# Neural-network predictions for real and hypothetical materials (not first-principles results)

ML-DFT-r2SCAN run on Hf3ZrCu4Bi4Au4 [Fmm2] finished: imaginary dielectric function ε_2 (interband only) at 0.5 eV = 34
ML-DFT-r2SCAN run on AlTi2Zn4 [I4/mmm] finished: imaginary dielectric function ε_2 (interband only) at 0.5 eV = 44
ML-DFT-r2SCAN run on Sc4NiPd2Ga [R-3m] finished: imaginary dielectric function ε_2 (interband only) at 0.5 eV = 77
ML-DFT-r2SCAN run on TiTaMoIr [F-43m] finished: imaginary dielectric function ε_2 (interband only) at 0.5 eV = 31
ML-DFT-r2SCAN run on Ca6La2ZrMn3As12 [P2_1/c] finished: imaginary dielectric function ε_2 (interband only) at 0.5 eV = 10
ML-r2SCAN+rVV10 run on Ca2AlZnAs [P2_1/m] finished: imaginary dielectric function ε_2 (interband only) at 0.5 eV = 12
ML-DFT-r2SCAN run on Zr4Bi2Sb [I-42d] finished: imaginary dielectric function ε_2 (interband only) at 0.5 eV = 59
ML-DFT-r2SCAN run on MgRhAg [Pnma] finished: imaginary dielectric function ε_2 (interband only) at 0.5 eV = 52
ML-DFT-r2SCAN run on Y8AgIn3 [P6_3mc] finished: imaginary dielectric function ε_2 (interband only) at 0.5 eV = 48
ML-DFT-r2SCAN run on Sr3Ga2Sn4 [C2/m] finished: imaginary dielectric function ε_2 (interband only) at 0.5 eV = 20
ML-DFT-r2SCAN run on Ga4Ca3Bi3N2 [Cmmm] finished: imaginary dielectric function ε_2 (interband only) at 0.5 eV = 15
ML-DFT-r2SCAN run on Au4ZnY [Cmmm] finished: imaginary dielectric function ε_2 (interband only) at 0.5 eV = 47
ML-DFT-r2SCAN run on Sc4ZnIn4GePd4 [Cm] finished: imaginary dielectric function ε_2 (interband only) at 0.5 eV = 33
ML-DFT-r2SCAN run on CuGeSnP3 [Cm] finished: imaginary dielectric function ε_2 (interband only) at 0.5 eV = 1.4
ML-DFT-r2SCAN run on SrCaH [I4mm] finished: imaginary dielectric function ε_2 (interband only) at 0.5 eV = 28
ML-DFT-r2SCAN run on CeCaMg2Ru [P4/mmm] finished: imaginary dielectric function ε_2 (interband only) at 0.5 eV = 40
ML-DFT-r2SCAN run on YNiPt [P-62m] finished: imaginary dielectric function ε_2 (interband only) at 0.5 eV = 60
ML-DFT-r2SCAN run on SnOCr [P4/nmm] finished: imaginary dielectric function ε_2 (interband only) at 0.5 eV = 16
ML-DFT-r2SCAN run on Y3LuZn12Pt4 [Pm-3m] finished: imaginary dielectric function ε_2 (interband only) at 0.5 eV = 99
ML-DFT-r2SCAN run on SrTi5 [I4/mmm] finished: imaginary dielectric function ε_2 (interband only) at 0.5 eV = 46
ML-DFT-r2SCAN run on Ir2MoTi [P4/mmm] finished: imaginary dielectric function ε_2 (interband only) at 0.5 eV = 35
ML-DFT-r2SCAN run on HfV2ZnGa3 [I-4m2] finished: imaginary dielectric function ε_2 (interband only) at 0.5 eV = 40
ML-DFT-r2SCAN run on Ta6Mn9Sb3Ru20Se2 [Amm2] finished: imaginary dielectric function ε_2 (interband only) at 0.5 eV = 39
ML-DFT-r2SCAN run on ZrNiPdZn [I-4m2] finished: imaginary dielectric function ε_2 (interband only) at 0.5 eV = 62